Machine-learning estimates, not calculations

* m-HfO<sub>2</sub>, Lu<sub>Hf</sub>–Mg<sub>Hf</sub> center: ML-estimated DFT-HSE06 (remark: shallow levels aren't counted) ε(0/-) − E<sub>v</sub> 0.94 eV
* wurtzite GaN (#186), Li<sub>Ga</sub>–Y<sub>Ga</sub> center: estimated DFT-HSE06 (remark: shallow levels aren't counted) ε(+/0) − E<sub>v</sub> 0.11 eV
* diamond cubic Si (#227), Li<sub>i</sub>–Li<sub>i</sub> center: estimated DFT-HSE06 (remark: shallow levels aren't counted) ε(2+/0) − E<sub>v</sub> 0.96 eV
* 4H-SiC (P63mc), Re on Si's site next to Ti on Si's site: ML-predicted DFT-HSE06 (remark: shallow levels aren't counted) ε(0/-) − E<sub>v</sub> 2.53 eV
* α-Al<sub>2</sub>O<sub>3</sub>, F<sub>O</sub>–S<sub>O</sub> center: surrogate DFT-HSE06 (remark: shallow levels aren't counted) ε(5+/3+) − E<sub>v</sub> 0.21 eV
* bixbyite In<sub>2</sub>O<sub>3</sub> (#206), Ti<sub>In</sub>–Mn<sub>i</sub> center: ML-predicted DFT-HSE06 (remark: shallow levels aren't counted) ε(2+/+) − E<sub>v</sub> 2.25 eV
* monoclinic ZrO2 (P21/c), C on O's site next to In on Zr's site: ML-DFT-HSE06 (remark: shallow levels aren't counted) ε(+/0) − E<sub>v</sub> 3.21 eV
* ordered Hf<sub>0.5</sub>Zr<sub>0.5</sub>O<sub>2</sub> (#7), N<sub>O</sub>–Be<sub>i</sub> center, atomically ordered alloy: estimated DFT-HSE06 (remark: shallow levels aren't counted) ε(5+/3+) − E<sub>v</sub> 1.33 eV